Surrogate-model predictions

| crystal | system | method | result |
|---|---|---|---|
| beta-Si$_3$N$_4$ | hafnium–chromium defect pair (Hf$_\text{Si}$–Cr$_\text{i}$) | ML-estimated HSE06 | pairing energy for Hf$_\text{Si}^{0}$ + Cr$_\text{i}^{2+}$ -> (Hf$_\text{Si}$–Cr$_\text{i}$)$^{2+}$ (energy cost of separating the pair) 0.5 eV |
| 2H-AlN | manganese–yttrium defect pair (MnAl–YAl) | ML-estimated HSE06 | pairing energy for neutral defects (energy cost of separating the pair) 0.21 eV |